Estimates, from a fitted model

Columns: ML-estimated band gap [electron volts]; ML-estimated static dielectric constant ε(0); ML-estimated volume modulus [GPa]; ML-estimated heat of formation [eV per atom]
RbGaGe2S6, 3.20 9.1 26.2 -0.84
Sr0.85Zn0.15I2, 4.70 7.5 19.3 -1.77
Sr2MgCuV4O14, 2.14 10.5 77 -2.61
Sr0.12Pb0.88S, 1.04 116 50.1 -0.71
Pb0.25Sn0.75S, 1.10 47.2 36.9 -0.51
HoMnNbO6, 2.12 23.3 168 -2.93
Y2Be2CO7, 6.38 10.5 137 -3.16
Li1.84Ge1.941B0.16O4.941, 5.56 6.7 74 -2.17
BaCuBiS3, 1.28 24.9 43.0 -1.07
Li0.6Si0.12Sn1.88As2, 0.76 21.1 41.9 -0.25
Rb2TiCu1.25Ag0.75S4, 2.22 9.1 31.8 -1.16
Ni0.84Fe0.16O, 3.67 12.3 189 -1.31
orthorhombic RbGd2AgSe4 (space group Cmcm), 1.82 13.9 44.6 -1.67
Ba7H12Cl2, 3.56 10.2 30.6 -0.98
Bi2Se2.8S0.2, 0.51 92 40.1 -0.29
K3Sb0.5Bi1.5Cl9, 2.78 13.1 16.8 -1.53